We used a machine-learned model to estimate what the named method would give for every value below; these are not calculations or measurements. Some random noise has been added.

Q: What is the estimated HSE total binding energy (fully separated minus clustered, neutral charge states throughout) for a vacant site bordered by one Se and two Be in substitutional positions in diamond-cubic Ge (Fd-3m)? A: 3.7 eV.
This section concerns the Ru-N pair (Ru_Si–N_i) in zinc-blende SiGe (alloy with ordered site occupancy), whose pair binding energy (positive means attraction) for neutral defects in estimated HSE is 1.17 eV.
The entry for the Br-Cd pair (Br<sub>Ge</sub>–Cd<sub>Ge</sub>) in diamond-cubic Ge (Fd-3m, #227) records the estimated HSE binding energy for neutral defects (isolated defects minus complex) as 2.0 eV.
Within estimated HSE, the complex binding energy (positive if bound) for neutral defects for H on Ge's site next to Zr on Si's site in zinc-blende SiGe (F-43m, an ordered alloy) comes to 2.9 eV.
The estimated HSE functional places the binding energy of the added interstitial for the H_i defect attached to a single B2V defect in Ge (germanium) (remark: all defects neutral) at about 3.0 eV.
For a single Mg4V defect in Si after capturing one Ta atom in an interstitial position, estimated HSE gives the trap binding energy (last interstitial only, all species neutral, positive if trapped) as 2.63 eV.
The value we adopt for the estimated HSE incremental binding energy (separate cluster and interstitial minus the combined complex, all neutral) of diamond cubic silicon containing S at an interstitial site attached to a vacant site bordered by three In in substitutional positions is 4.4 eV.
The estimated HSE prediction for the binding energy (positive if they attract) (between neutral defects) of the (Al_i–B_Si) defect complex in diamond cubic Si (Fd-3m, No. 227) is 1.8 eV.
Estimated HSE puts the total neutral-cluster binding energy for a monovacancy with three In and one Mg substituted in its first shell in Ge at about 4.1 eV.
The estimated HSE prediction for the pair binding energy (positive = bound) for neutral pair from neutral constituents of interstitial Li next to interstitial Ti in diamond-cubic Ge (Fd-3m) is 0.8 eV.
Entry for the iron–chromium complex (Fe_Si–Cr_Si) in Si-I: estimated HSE binding energy Eb (neutral pair from neutral constituents, energy cost of separating the pair) = 1.3 eV.
Q: What is the estimated HSE binding energy (neutral defects, positive if bound) for a pair made of a magnesium-for-silicon substitution and a tantalum-for-germanium substitution in zinc-blende SiGe (F4̄3m, No. 216, an ordered alloy)? A: 1.88 eV.
Question: For Si-I containing a single W interstitial attached to a cluster of three Te substituted next to a vacancy, what is the sequential binding energy (energy with which the preformed neutral cluster holds one further neutral interstitial) in estimated HSE? Answer: 1.1 eV.
Within the estimated HSE approximation, the binding energy of the complex (neutral defects, positive if bound) for a complex of O at an interstitial site and a substitutional Sb atom in diamond-cubic Ge takes the value 0.6 eV.
For O on Si's site next to interstitial Pd in diamond cubic Si (Fd-3m), estimated HSE gives the association energy (positive if bound) for neutral pair from neutral constituents as 2.2 eV.
With estimated HSE, the complex binding energy (positive means attraction) for neutral pair from neutral constituents for a pair made of an Au interstitial defect and a substitutional Al impurity at the Si site in zinc-blende SiGe (an ordered alloy) is 1.1 eV.
